Rough figures, taken from calculations and perturbed at random

[approximate HSE06] polar orthorhombic HfO2, C_O-Sr_Hf complex (remark: C_O–Sr_Hf(+5) has rearranged away from the named sites; C_O–Sr_Hf(+5) may not be converged; the host may rearrange around C_O(+6); C_O(+6) may not be converged): binding energy (positive if they attract) (C_O(+6) + Sr_Hf(-1) → C_O–Sr_Hf(+5)) = 2.28 eV